Estimated by a model fitted to DFT

Calculations on Fe at an interstitial site immediately neighbouring substitutional Ga on the As site in zinc-blende GaAs with ML-estimated HSE06 yield a binding energy (attraction positive) for Ga_As(+1) + Fe_i(+1) → Ga_As–Fe_i(+2) of 0.55 eV.
Calculations on a silicon atom occupying an aluminum site next to a chlorine atom at an interstitial site in corundum (Al2O3) with surrogate HSE06 yield a binding energy (attraction positive) for Si_Al(-1) + Cl_i(-1) → Si_Al–Cl_i(-2) of 1.01 eV.
Calculations on the C_O substitutional defect in the first coordination shell of Nb occupying one La site in hexagonal La2O3 with surrogate HSE06 yield a binding energy (Fermi level at mid-gap) of 0.65 eV.
With ML-HSE06, we obtain for one N atom in an interstitial position immediately neighbouring an extra Be atom between lattice sites in baddeleyite-type HfO2 a Fermi-level-dependent binding energy at mid-gap of 1.43 eV.
Calculations on the H_i-Li_i complex in 3C-SiC with ML-HSE06 yield a binding energy for all-neutral constituents of 1.95 eV.
Calculations on substitutional Cl on the P sublattice next to substitutional Si on the In sublattice in zinc-blende InP with ML-estimated HSE06 yield a pair binding energy for a Fermi level at the conduction band's bottom of 0.33 eV.
Calculations on Be on C's site next to interstitial Ni in cubic diamond (C) with ML-estimated HSE06 yield a fixed-charge binding energy for Be_C(0) + Ni_i(+1) → Be_C–Ni_i(+1) of 3.6 eV.
Calculations on a nearest-neighbor pair of S substituting for O and a Ba_Zr substitution in monoclinic ZrO2 with ML-predicted HSE06 yield a binding energy (positive if they attract) (Ba_Zr(-2) + S_O(0) → Ba_Zr–S_O(-2)) of 0.57 eV.
With ML-estimated HSE06, we obtain for a complex of La on the Mg sublattice and substitutional Ga on the Mg site at nearest-neighbour separation in MgO (Fm-3m) a binding energy (positive if they attract) (Ga_Mg(-1) + La_Mg(+1) → Ga_Mg–La_Mg(0)) of 0.73 eV.
Calculations on the O interstitial immediately neighbouring a single Na interstitial in α-quartz SiO2 with surrogate HSE06 yield an association energy for Na_i(+1) + O_i(0) → Na_i–O_i(+1) of 0.22 eV.
Calculations on a K atom occupying an Al site paired with a Ni_i interstitial in wurtzite AlN (P63mc) with surrogate HSE06 yield a binding energy (positive if they attract) (K_Al(-2) + Ni_i(0) → K_Al–Ni_i(-2)) of 0.55 eV.
Calculations on Fe on In's site next to Fe on Zn's site in InGaZnO4 (P2/m) (an ordered alloy) with surrogate HSE06 yield a charge-conserving binding energy for Fe_In(0) + Fe_Zn(+1) → Fe_In–Fe_Zn(+1) of 0.17 eV.
With ML-predicted HSE06, we obtain for substitutional Se on the O site next to Si substituting for Hf in Hf0.5Zr0.5O2 in hafnia's polar orthorhombic form, with Hf and Zr in alternate (001) planes a neutral complex dissociation energy of 1.63 eV.
With surrogate HSE06, we obtain for Zn on Si's site next to interstitial K in diamond cubic Si a E_B (neutral) of 1.61 eV.
With ML-predicted HSE06, we obtain for substitutional Cu on the Ge sublattice beside B at a Ge site in diamond-cubic Ge a binding energy of the complex formed via B_Ge(-1) + Cu_Ge(-1) → B_Ge–Cu_Ge(-2) of -0.29 eV.
Calculations on the nearest-neighbour configuration of the F-on-S substitution and an interstitial H atom in 2H-WS2 (P63/mmc) with estimated HSE06 yield a fixed-charge binding energy for F_S(0) + H_i(0) → F_S–H_i(0) of 1.37 eV.
Calculations on the nearest-neighbour configuration of Ga occupying one N site and the Ga_N substitutional defect in wurtzite GaN with surrogate HSE06 yield a binding energy (attraction positive) for Ga_N(+1) + Ga_N(+1) → Ga_N–Ga_N(+2) of 1.79 eV.
With ML-predicted HSE06, we obtain for a nearest-neighbor pair of a V_O vacancy and Zr replacing a Be atom in wurtzite BeO a binding energy (positive if they attract) (Zr_Be(-2) + v_O(-2) → Zr_Be–v_O(-4)) of 4.99 eV.
Calculations on N on the O sublattice with the Be-on-In substitution as its nearest neighbour in bixbyite In2O3 (Ia-3) with estimated HSE06 yield a binding energy (positive if they attract) (Be_In(-1) + N_O(0) → Be_In–N_O(-1)) of 0.27 eV.